| Formula | Space group | Case | Functional | Remark | Result |
|---|---|---|---|---|---|
| Au9Ag17Sn | R3m | - | ML-r²SCAN | - | shear modulus 28 GPa |
| Im-3m Fe(110) on P21/m ZrS3(001) | - | - | ML-r2SCAN+rVV10 | this method failed a lab check | work of separation 2.3 J/m² |
| film of Al(100) (Fm3̄m) on La₂SiO₅(100) (P2₁/c) | - | - | ML-r2SCAN+rVV10 | this method failed a lab check | work of separation 0.9 J/m² |
| Ba₃La₂Sb₄ (010) | C222₁ | from the bulk band edges | ML-r²SCAN | - | ionization energy 3.3 eV |
| Al₂Zr₅O₁₃ | P4₂/mcm | - | ML-r²SCAN | - | mean lattice thermal conductivity with one isotope of each element at 300 K by the Boltzmann equation in r2SCAN 5 W/(m K) |
| RbAsS₂ | R3̄m | - | ML-r2SCAN and r2SCAN+rVV10 | - | electronic permittivity 6.1 |
| CaV2O6 | P-31m | - | ML-r²SCAN | - | mean electron mass 3 m_e |
| Na₂USe₂O₁₀ | C2/m | - | ML-r²SCAN | - | static permittivity 7 |